# Estimates from a network trained on simulations for materials that may not exist

Crystal, Space group, Case, Theory, Remark, Result
Cu2MgSnTe4, I-42m, In on Sn's site, ML-r2SCAN+rVV10 with HSE06 band edges, further charges may be stable, transition level above valence band (0/-1) 0.0 eV
rhombohedral strontium nitride fluoride, "R-3m, no. 166", "neutral Sr vacancy (V_Sr), under strontium-rich conditions", ML-DFT-r2SCAN, -, formation energy 4.0 eV
4H-SiC channel with an a-Al0.5Hf0.5O1.27N0.32 dielectric, -, -, ML-r2SCAN with hybrid band edges, a learned potential made the glass; this method failed a lab check, electron barrier 0.6 eV
HfS2(0001)/BiCuS2(100), -, -, ML-r2SCAN+rVV10, this method failed a lab check, work of separation 0.3 J/m²
orthorhombic ThTaCP, "Pnnm, no. 58", -, ML-DFT-PBEsol, -, predicted band gap 0.0 eV
Nb3Au2 on α-Ga2O3(0001), -, -, ML-r2SCAN with HSE06 band edges, this method failed a lab check, electron barrier 0.4 eV
1L BiOCl contacted by ZrSiTe, -, -, ML-r2SCAN+rVV10, -, unrelaxed work of separation 0.2 J/m²
monolayer HfSe2 on Al(100), -, -, ML-r2SCAN+rVV10 with HSE06 band edges, this method failed a lab check, electron barrier 0.3 eV